{"compound": "Cs(111) contact to PbZrO3(100)", "method": "ML-r2SCAN+rVV10 with HSE06 band edges", "remark": "this method failed a lab check", "Schottky barrier to the conduction band [eV]": 0.8}
{"compound": "δ-NbN(100) contact to PdS2(001)", "method": "ML-r2SCAN+rVV10 with HSE06 band edges", "remark": "this method failed a lab check", "Schottky barrier to the conduction band [eV]": 0.3}
{"compound": "Cr2AlC(0001) contact to NaH(100)", "method": "ML-r2SCAN+rVV10 with HSE06 band edges", "remark": "this method failed a lab check", "Schottky barrier to the conduction band [eV]": 0.9}
{"compound": "CuAl(001) contact to In2O3(100)", "method": "ML-r2SCAN+rVV10 with HSE06 band edges", "remark": "this method failed a lab check", "Schottky barrier to the conduction band [eV]": -0.4}